At the ML-r²SCAN with HSE06 band edges level, ErAu2 on 6H-SiC(0001) (remark: this method failed a lab check; 4f levels left out) shows an electron barrier of 1.2 eV.
According to ML-r²SCAN with HSE06 band edges, Mg2Er on AlN(000-1) (remark: this method failed a lab check; 4f levels left out) has an electron barrier of 1.7 eV.
At the ML-r²SCAN with HSE06 band edges level, YGa2 on AlGaN2(0001) (remark: this method failed a lab check) shows an electron barrier of 1.6 eV.
According to ML-r²SCAN with HSE06 band edges, Zr3Ga2 on c-BN(110) (remark: this method failed a lab check) has an electron barrier of 3.0 eV.
According to ML-r²SCAN with HSE06 band edges, the YSb/Si(111) interface (remark: this method failed a lab check) has an electron barrier of 0.4 eV.
At the ML-r²SCAN with HSE06 band edges level, the AuSn/GaSb(110) interface (remark: this method failed a lab check) shows an electron barrier of 0.5 eV.
According to ML-r²SCAN with HSE06 band edges, the LaGe/O-terminated diamond(100) interface (remark: this method failed a lab check) has an electron barrier of 3.8 eV.
At the ML-r²SCAN with HSE06 band edges level, the PtSn2/c-BN(001) interface (remark: this method failed a lab check) shows an electron barrier of 3.2 eV.
At the ML-r²SCAN with HSE06 band edges level, Ni4B3 on AlGaN2(0001) (remark: this method failed a lab check) shows an electron barrier of 2.2 eV.
According to ML-r²SCAN with HSE06 band edges, the Pt2Ge/GaAs(110) interface (remark: this method failed a lab check) has an electron barrier of 0.7 eV.
According to ML-r²SCAN with HSE06 band edges, the IrTe2/6H-SiC(0001) interface (remark: this method failed a lab check) has an electron barrier of 1.0 eV.
According to ML-r²SCAN with HSE06 band edges, the MoSi2/N-terminated diamond(111) interface (remark: this method failed a lab check) has an electron barrier of 1.2 eV.